| Crystal | Method | Remark | Effective work function [eV] |
|---|---|---|---|
| Ti3Sb deposited on a-Al2O3, with 2 O/nm² at the interface | ML-r²SCAN | a learned potential made the glass; this method failed a lab check | 3.78 |
| crystalline CdNb on amorphous ZrO2 | ML-r²SCAN | a learned potential made the glass; this method failed a lab check | 3.67 |
| Al3Sn deposited on a-HfSiO4, with 4.5 O/nm² at the interface | ML-r²SCAN | a learned potential made the glass; this method failed a lab check | 4.00 |
| Ru3Cr on amorphous Al2O3 | ML-r²SCAN | a learned potential made the glass; this method failed a lab check | 4.42 |
| crystalline OsCa deposited on a-Al2O3 | ML-r²SCAN | a learned potential made the glass; this method failed a lab check | 3.30 |
| Mn3Ca deposited on a-SiO2 | ML-r²SCAN | a learned potential made the glass; this method failed a lab check | 3.00 |
| crystalline OsAu deposited on a-HfSiO4 | ML-r²SCAN | a learned potential made the glass; this method failed a lab check | 5.19 |
| Mo3Lu deposited on a-Al2O3 | ML-r²SCAN | a learned potential made the glass; this method failed a lab check | 3.57 |
| crystalline W3Mo deposited on a-ZrO2 | ML-r²SCAN | a learned potential made the glass; this method failed a lab check | 3.99 |
| crystalline Hf3NbN4 on amorphous Al2O3 with 7 O/nm² between them | ML-r²SCAN | a learned potential made the glass; this method failed a lab check | 4.90 |
| InNi on amorphous ZrO2 with 2 O/nm² between them | ML-r²SCAN | a learned potential made the glass; this method failed a lab check | 4.39 |
| WSi3 deposited on a-HfO2, with 4.5 O/nm² at the interface | ML-r²SCAN | a learned potential made the glass; this method failed a lab check | 3.99 |